| Formula | Method | Valence offset (film less substrate) [eV] |
|---|---|---|
| film of rock-salt nickel oxide (100) on orthorhombic strontium pyroniobate (010) | ML-r2SCAN+rVV10 with HSE06 band edges | 2.12 |
| film of trigonal magnesium chloride (0001) on cubic boron phosphide (111)B | ML-r2SCAN+rVV10 with HSE06 band edges | -3.17 |
| film of rock-salt cadmium oxide (100) on orthorhombic scandium(III) sulfide (001) | ML-r2SCAN+rVV10 with HSE06 band edges | -0.96 |
| film of cubic argon(110) on hexagonal molybdenum diselenide (0001) | ML-r2SCAN+rVV10 with HSE06 band edges | -5.73 |
| film of hexagonal tungsten diselenide (0001) on cubic SiGe(110) | ML-r2SCAN+rVV10 with HSE06 band edges | -0.24 |
| film of orthorhombic germanium monosulfide (001) on trigonal CaMg₂As₂(101̄1) | ML-r2SCAN+rVV10 with HSE06 band edges | -0.50 |
| P42/mnm FeF2(001) on I4/mmm Ca4Bi2O(001) | ML-r2SCAN+rVV10 with HSE06 band edges | -2.23 |
| film of tetragonal scandium vanadate (100) on rhombohedral strontium cyanamide (112̄0) | ML-r2SCAN+rVV10 with HSE06 band edges | -2.29 |
| film of cubic lead selenide (110) on tetragonal manganese dioxide (100) | ML-r2SCAN+rVV10 with HSE06 band edges | 1.65 |
| film of cubic potassium chloride (100) on orthorhombic scandium(III) sulfide (001) | ML-r2SCAN+rVV10 with HSE06 band edges | -2.61 |
| film of hexagonal magnesium telluride (101̄0) on trigonal silicon nitride (101̄0) | ML-r2SCAN+rVV10 with HSE06 band edges | 1.44 |
| film of cubic indium oxide (100) on cubic gallium arsenide (110) | ML-r2SCAN+rVV10 with HSE06 band edges | -2.54 |
| film of zircon-type NbBO₄(100) on cubic SiC₂N₄(100) | ML-r2SCAN+rVV10 with HSE06 band edges | -1.31 |
| film of PbFCl-type barium hydride bromide (001) on rhombohedral SnSb₂Te₄(0001) | ML-r2SCAN+rVV10 with HSE06 band edges | -1.63 |
| film of monoclinic dicopper tin trisulfide (010) on trigonal platinum disulfide (0001) | ML-r2SCAN+rVV10 with HSE06 band edges | 0.23 |
| P63/mmc BaAgSb(0001) on F-43m InP(111)B | ML-r2SCAN+rVV10 with HSE06 band edges | 1.01 |
| film of α-GaGeTe(0001) on hexagonal BaAgSb(0001) | ML-r2SCAN+rVV10 with HSE06 band edges | -1.03 |
| film of cubic potassium zinc fluoride (110) on cuprite cuprous oxide (110) | ML-r2SCAN+rVV10 with HSE06 band edges | -3.86 |
| film of cubic potassium hexachloroplatinate (100) on monoclinic arsenic triselenide (010) | ML-r2SCAN+rVV10 with HSE06 band edges | -1.24 |
| Pca21 Bi2MoO6(110) on P-43m Cu3VS4(100) | ML-r2SCAN+rVV10 with HSE06 band edges | -1.60 |
| film of triclinic CaGe₂O₅(101̄) on tetragonal copper gallium sulfide (110) | ML-r2SCAN+rVV10 with HSE06 band edges | -2.62 |
| film of trirutile magnesium antimonate (001) on tetragonal hafnium oxide (001) | ML-r2SCAN+rVV10 with HSE06 band edges | 0.23 |
| film of rock-salt sodium iodide (100) on monoclinic gallium oxide (100) | ML-r2SCAN+rVV10 with HSE06 band edges | 1.97 |
| film of orthorhombic lead chloride (101) on rhombohedral RbYS₂(101̄4) | ML-r2SCAN+rVV10 with HSE06 band edges | -1.51 |
| film of zircon-type calcium chromate (100) on cubic Ca₃BiN(110) | ML-r2SCAN+rVV10 with HSE06 band edges | -3.74 |
| film of sulvanite-type copper vanadium selenide (110) on trigonal SrMg₂As₂(0001) | ML-r2SCAN+rVV10 with HSE06 band edges | -0.49 |
| film of orthorhombic lead zirconate (001) on tetragonal zirconia(101) | ML-r2SCAN+rVV10 with HSE06 band edges | 1.30 |
| film of cubic aluminum phosphide (100) on orthorhombic strontium zirconate (010) | ML-r2SCAN+rVV10 with HSE06 band edges | 2.35 |
| film of trigonal SrGeTeO₆(112̄2) on orthorhombic ruthenium diantimonide (110), coincidence cell 2 | ML-r2SCAN+rVV10 with HSE06 band edges | -3.33 |
| film of tetragonal potassium tetrafluoroaluminate (001) on eulytite-type bismuth germanate (110) | ML-r2SCAN+rVV10 with HSE06 band edges | -1.66 |
| film of rhombohedral bismuth selenide (0001) on titanium dioxide (101) (I4₁/amd) | ML-r2SCAN+rVV10 with HSE06 band edges | 2.52 |
| film of cubic argon(100) on silica(101) (I4̄2d) | ML-r2SCAN+rVV10 with HSE06 band edges | 0.07 |